Surrogate-model predictions

| Compound | Theory | Remark | Result |
|---|---|---|---|
| β′-NbRu (111) on top of orthorhombic GeSe (100) | ML-r2SCAN+rVV10 | this method failed a lab check: work of separation | work of interfacial separation 2.79 J m-2 |
| R-3m PtCoO2(0001) on P-3m1 Tm2O2S(0001) | ML-r2SCAN+rVV10 | this method failed a lab check: work of separation | work of interfacial separation 2.65 J m-2 |
| monoclinic PbTi3O7 (100) on top of rock-salt NdN (100) | ML-r2SCAN+rVV10 | - | work of interfacial separation 1.21 J m-2 |
| TaN (10−11) (ε-TaN structure) with a Pb (111) overlayer | ML-r2SCAN+rVV10 | this method has passed no lab check, and failed one on pairs that react | work of separation (WoS) 1.48 J m-2 |
| hexagonal MoC (11-20) on top of L12 Ni3Si (110) | ML-r2SCAN+rVV10 | - | work of interfacial separation 4.56 J m-2 |
| P63/mcm Mn5Ge3(10-10) on P21/m TaSe3(001) | ML-r2SCAN+rVV10 | - | work of interfacial separation 1.01 J m-2 |
| body-centered tetragonal In (101) on top of hexagonal CrSb (0001) | ML-r2SCAN+rVV10 | - | work of interfacial separation 1.24 J m-2 |
| Fm-3m ThP(100) on Fm-3m LiF(100) | ML-r2SCAN+rVV10 | this method failed a lab check: work of separation | work of interfacial separation 0.59 J m-2 |
| L21 Co2FeAl (110) on top of orthorhombic ZrGeTe4 (010) | ML-r2SCAN+rVV10 | this method failed a lab check: work of separation | work of interfacial separation 1.06 J m-2 |
| cubic Mo3Si (100) on top of hexagonal Ru7B3 (10-10) | ML-r2SCAN+rVV10 | - | work of interfacial separation 5.51 J m-2 |
| Fm-3m TiN(100) on Pm-3m PrMg(111) | ML-r2SCAN+rVV10 | - | work of interfacial separation 1.56 J m-2 |
| tetragonal Ba2SnO4 (001) on top of trigonal BaZnO2 (01-12) | ML-r2SCAN+rVV10 | - | work of interfacial separation 0.79 J m-2 |
| BaWO4 (001) (scheelite type) with a Cu3Au (111) overlayer | ML-r2SCAN+rVV10 | this method failed a lab check: a work of adhesion's change between two substrates | work of separation (WoS) 0.58 J m-2 |
| orthorhombic Ru2Si (100) on top of hexagonal Mg (0001) | ML-r2SCAN+rVV10 | - | work of interfacial separation 3.33 J m-2 |
| I23 Bi12SiO20(100) on Fm-3m SnTe(100) | ML-r2SCAN+rVV10 | - | work of interfacial separation 0.69 J m-2 |
| W2C (111) (ζ-Fe2N type) with a Cu (111) overlayer | ML-r2SCAN+rVV10 | this method has passed no lab check, and failed one on pairs that react | work of separation (WoS) 3.15 J m-2 |
| P-6m2 ZrTe(11-20) on Fm-3m Ir(100) | ML-r2SCAN+rVV10 | - | work of interfacial separation 3.7 J m-2 |
| rhombohedral CaPdF6 (11-20) on top of cubic BeS (110) | ML-r2SCAN+rVV10 | - | work of interfacial separation 1 J m-2 |
| hexagonal NbSi2 (0001) on top of fcc Pt (111) | ML-r2SCAN+rVV10 | - | work of interfacial separation 5.28 J m-2 |
| monoclinic CoGe (100) on top of ferroelectric orthorhombic ZrO2 (100) | ML-r2SCAN+rVV10 | this method failed a lab check: work of separation | work of interfacial separation 1.03 J m-2 |
| WO2 (100) (tugarinovite type) with an Au (111) overlayer | ML-r2SCAN+rVV10 | this method has passed no lab check, and failed one on pairs that react | work of separation (WoS) 1.35 J m-2 |
| cubic YMg (100) on top of rocksaline MgMoN2 (0001) | ML-r2SCAN+rVV10 | this method failed a lab check: work of separation | work of interfacial separation 2.44 J m-2 |
| hexagonal V2AlC (0001) on top of cubic YPt3 (111) | ML-r2SCAN+rVV10 | - | work of interfacial separation 4.99 J m-2 |
| cubic BaZrO3 (100) on top of tetragonal NaMgAs (001) | ML-r2SCAN+rVV10 | - | work of interfacial separation 1.58 J m-2 |
| WSi2 (110) (molybdenum disilicide type) with a Mo (110) overlayer | ML-r2SCAN+rVV10 | this method has passed no lab check, and failed one on pairs that react | work of separation (WoS) 4.9 J m-2 |
| hexagonal Mo2GaC (10-12) on top of zircon-type ZrSiO4 (110) | ML-r2SCAN+rVV10 | this method failed a lab check: work of separation | work of interfacial separation 0.99 J m-2 |
| L10 MnPt (110) on top of α-Pa (101) | ML-r2SCAN+rVV10 | - | work of interfacial separation 4.14 J m-2 |
| orthorhombic BaTiO3 (010) on top of cubic CsPbF3 (110) | ML-r2SCAN+rVV10 | - | work of interfacial separation 0.87 J m-2 |
| HfO2 (110) (polar orthorhombic hafnia structure) with a Ca (001) overlayer | ML-r2SCAN+rVV10 | this method failed a lab check: a work of adhesion's change between two substrates | work of separation (WoS) 1.55 J m-2 |
| monoclinic Nb2Se (001) on top of tetragonal Ta2Se (001) | ML-r2SCAN+rVV10 | - | work of interfacial separation 0.7 J m-2 |
| hexagonal Ti2InN (0001) on top of orthorhombic BiTi8O7 (010) | ML-r2SCAN+rVV10 | - | work of interfacial separation 3.38 J m-2 |
| cubic ZrRu (100) on top of cubic LaSb (100) | ML-r2SCAN+rVV10 | - | work of interfacial separation 3.24 J m-2 |